These calculated values have been blurred a little, so none is exact.

For the top of the highest hop in which the guest moves for diffusion of the Mg_Y-V_Y complex in bixbyite yttria (q=-4) (remark: The guest and the vacancy have formal charges of one sign, so they may repel, and be kept together only by the definition), the approximate r²SCAN value is about 1.85 eV.
At the approximate r²SCAN level, the binding energy (positive if they attract) (As_N(0) + v_Ga(0) → As_N–v_Ga(0)) for As on N's site next to a vacancy of Ga in wurtzite GaN (P63mc) (remark: As_N–v_Ga(0) can rearrange into a lower defect; As_N–v_Ga can rearrange into a lower defect) is 3.93 eV.
Within approximate r²SCAN, the segregation energy (from the interior of Si) for Se in place of Ge or Si at the interface of Si0.5Ge0.5 on Si(111) (0.65×10¹⁴ per cm²) (remark: the alloy is an ordered stand-in) comes to about 0.01 eV.
In this work, the top of the highest hop in which the guest moves for diffusion of the In_Ca-V_Ca complex in fluorite-type calcium fluoride (q=-1) at the approximate r²SCAN level is about 1.7 eV.
For the segregation energy from the bulk of P for Si in the film (site 1, with 4 Ti and 1 Si as neighbours) at a contact of amorphous Ti0.50Si0.50 on Si, sample 1, approximate HSE06 + spin-orbit coupling yields -1.2 eV.
Approximate r²SCAN predicts the segregation energy (from the interior of In0.5Ga0.5P) for the fluorine interstitial at the interface between In0.5Al0.5P and the In0.5Ga0.5P(001) substrate (2D concentration of 1.55×10¹⁴ atoms per cm²) to be about -0.7 eV.
For the migration barrier (in all three dimensions) for sulfur interstitial migration in rhombohedral lithium tantalate (q=+2), the approximate HSE value is about 0.89 eV.
The electron barrier from the lower sheet into the upper for 1L-ZrNBr/1L-BiITe, according to approximate r2SCAN+rVV10 with HSE06 band edges, is 0.2 eV.
